Predictions of a model fitted to DFT for known or invented materials (not simulated directly)

According to ML-r²SCAN + spin-orbit coupling, K3CaHAs2O8 (C2/m) has a k-linear conduction-band spin-splitting coefficient of 0.0000 eV Å.
At the ML-HSE06 level, La4Si4O13 (I-42m) shows an estimated minimum direct energy gap of 3.49 eV.
At the ML-r²SCAN level, Ca2GePtSi2 (P-4m2) shows a ρλ along the worst axis of 44.7 ×10⁻¹⁶ Ω m².
According to ML-r²SCAN+rVV10 and r²SCAN, Cs2HBr (Imma) has an effective LO phonon energy ħω_LO of 34.1 meV.
According to ML-r²SCAN+U+rVV10, MnCo5Te2S4O8 (P1) has a phonon free energy at 100 K of 52.2 meV per atom.
At the ML-r²SCAN+rVV10 level, Ba2CaMn3Si3S12 (P-1) shows a phonon free energy at 600 K of -125 meV per atom.
At the ML-r²SCAN+rVV10 level, Cs3AuS4 (cesium gold sulfide) (Immm) shows a density of states effective mass of holes of 3.32 m_0.
At the ML-r²SCAN with HSE06 band edges level, a Zr substitutional on Y (Zr_{Y}) in YSc3O6 (yttrium scandium oxide) (P21/m) (growth conditions giving the lowest defect formation energy) (remark: further charges may be stable) shows a formation energy in the -1 charge state with the Fermi level at the valence band maximum of 5.41 eV.
According to ML-rev-vdW-DF2, Li3LaY3AuS8 (P63mc) has an estimated minimum direct energy gap of 1.80 eV.
According to ML-r²SCAN+U shifted to the HSE06 gap, CoGa2F9 (cobalt gallium fluoride) (C2/m) has a photon energy at which the direct absorption coefficient reaches 1 μm⁻¹ of 4.39 eV.
At the ML-HSE06 level, CuMg15Sr16O32 (copper magnesium strontium oxide) (I4/mmm) shows a saturation magnetisation μ_0M_s of 0.017 T.
According to ML-r²SCAN+rVV10, cubic gallium phosphide (110) deposited on trirutile magnesium antimonate (101) has an interface dipole potential of -0.56 eV.
At the ML-r²SCAN+rVV10 level, Hg2Se (mercury selenide) (Cmcm) shows an elastic constant C33 of 50 GPa.
According to ML-r²SCAN, LaPtSbO6 (P312) has a polaron binding energy for electrons of 221 meV.
According to ML-r²SCAN, Sc8Si15Ge5Rh12 (R-3m) has a Young's modulus of elasticity of 176 GPa.
At the ML-r²SCAN level, Ca3SeO6 (R-3) shows an ionic dielectric constant of 6.1.
At the ML-r²SCAN level, Sr5Ga2 intermetallic (Ibam) shows an interband ε2 at 1.25 eV of 26.4.
At the ML-HSE06 level, Li2Mn(PO4)F (P-42m) shows an estimated minimum direct energy gap of 5.35 eV.
According to ML-r²SCAN + spin-orbit coupling, K2RbF3 (potassium rubidium fluoride) (C2/m) has a spin-splitting parameter α of the valence band of 0.0000 eV Å.
According to ML-r²SCAN, BaYGeH (P3m1) has a largest thin-film piezoelectric coefficient e31,f of 0.36 C/m².
According to ML-r²SCAN, HfTaNi6 intermetallic (P-6m2) has an optical reflectivity R at 633 nm of 59.1 %.
At the ML-r²SCAN level, Ti4InSiN2 (P-6m2) shows a volume-normalized absorption cross section of a small nanosphere in water (700–1350 nm) of 5.56 μm²/μm³.
According to ML-r²SCAN, La12Hf10In5Cu18 intermetallic (P6/mmm) has a minimum unscreened ħω_p over polarizations of 1.65 eV.
According to ML-r²SCAN+rVV10, Ba2Ca2As2O (I4/mmm) has a high-frequency edge of the phonon DOS of 404 cm-1.